BaAgRhF6 (space group P312) was studied in ML-r2SCAN, where its effective mass of electrons equals 7.1 mₑ.
Within ML-r2SCAN, a dilute Ag dopant in body-centered cubic tungsten is found to have an impurity solution energy relative to its pure element of 2.68 eV.
Within ML-r2SCAN, Sc2(Se2O4)Cl2·2H2O (space group C2/m) (at 300 K) is found to have an isotope-pure lattice thermal conductivity (LTC) of 2.37 W m-1 K-1.
monoclinic Sb₂P₄O₁₃ (space group C2/c, no. 15) was studied in ML-r²SCAN+rVV10, where its effective mass of electrons equals 2.13 mₑ.
VCrNiSe5 (space group Cmce) was studied in ML-r²SCAN+rVV10, where its formation energy equals -0.65 eV atom⁻¹.
Within ML-r2SCAN, a crystalline NbVC₂/a-Al₂O₃ stack (remark: a learned potential made the glass; this method failed a lab check) is found to have an effective workfunction Φ_eff of 4.21 eV.
Within ML-r2SCAN, monoclinic Ca-Pd-Sc compound Ca₃Pd₄Sc₄ (space group C2/m, no. 12) is found to have a Drude plasma frequency of 2.28 eV.
orthorhombic Nb-Mg-Zn compound NbMgZn (space group Immm, no. 71) was studied in ML-r2SCAN, where its formation energy equals -0.05 eV atom⁻¹.